## tetragonal Al2AsPSe8 (space group P42/nnm, no. 134), point defect Bi_P
ML-r²SCAN+rVV10 with HSE06 band edges results
remark: further charges may be stable
trap level Et − Ev (0/-): 1.32 eV

## NbC/GaAs (001) stack
ML-r²SCAN with HSE06 band edges results
remark: this method failed a lab check
n-type SBH: 0.49 eV

## amorphous Mo55Bi35Al10 oxide
ML-r²SCAN+rVV10 results
remark: a learned potential made the glass
volumetric mass density: 6.16 g/cc

## Be3Co on top of a-ZrO2, interfacial oxygen 2 nm⁻²
ML-r²SCAN results
remark: a learned potential made the glass
unrelaxed W_sep: 3.77 J/m²

## Co0.65Si0.22B0.13 glass
ML-r²SCAN results
remark: a learned potential made the glass
formation energy per atom (E_form): -0.11 eV per atom

## (IO)2TeO4 (2L)
ML-r²SCAN+rVV10 results
remark: this method failed a lab check
ideal work of separation: 0.481 J/m²

## orthorhombic HgCd2ZnSe4 (space group Pmn21, no. 31), point defect V_Zn
ML-DD-RSH-CAM results
remark: further charges may be stable
trap level Et − Ev (0/-): 0.88 eV

## BiSI (space group Pnma)
ML-HSE06 results
ε_inf: 8.4

## cubic K4HgNp3O12(1 0 0) (space group Im-3m, no. 229), from the bulk band edges
ML-HSE06 results
ionization energy: 5.02 eV

## tetragonal ScTaZn2 (space group P4mm, no. 99)
ML-r²SCAN results
ħω_p: 3.69 eV

## Pm-3m BaZrO3(100) on Immm K2PtS2(001)
ML-r²SCAN+rVV10 results
remark: this method failed a lab check
work of separation W_sep: 0.96 J/m²

## CaFePd6 (space group P4/mmm), (113) surface
ML-r²SCAN results
γ_surf: 1.41 J/m²

## trigonal Fr2PaF6(10-12) (space group P-3m1, no. 164)
ML-r²SCAN results
ionization energy: 2.59 eV

## tetragonal TiNi15Cu14H16 (space group P4, no. 75)
ML-r²SCAN results
bulk modulus K: 183 GPa

## cubic InAl3As4 (space group P-43m, no. 215), point defect Sn_In
ML-HSE06 results
remark: further charges may be stable
trap level Et − Ev (0/-): 2.15 eV

## CuCd2Se2I (space group P3m1)
ML-r²SCAN results
electron band mass: 0.110 m₀

## ReCo5 (space group P-62m), (10-10) surface
ML-r²SCAN results
WF: 4.71 eV

## tetragonal ScZrRh2SbTe (space group P-4m2, no. 115)
ML-r²SCAN+rVV10 results
hole mass: 0.54 m₀

## monoclinic Sr6IrTe3S2 (space group C2/m, no. 12)
ML-r²SCAN results
ħω_p: 1.23 eV

## bixbyite Dy2O3 (110) with an orthorhombic SrCO3 (101) overlayer
ML-r²SCAN+rVV10 results
remark: this method failed a lab check
work of separation W_sep: 1.15 J/m²

## ML BiOBr contacted by Os (0001)
ML-r²SCAN+rVV10 results
unrelaxed work of adhesion: 0.50 J/m²

## triclinic Sc3Ge6SbSe12 (space group P-1, no. 2)
ML-r²SCAN results
high-frequency dielectric constant ε∞ (r2SCAN): 13.5

## Sr2TiS8O28 (space group P21/c)
ML-r²SCAN results
predicted bandgap: 2.46 eV

## orthorhombic IrSe2(0 0 1) (space group Pnma, no. 62)
ML-RPBE results
ΔE_CH3* (RPBE): 0.71 eV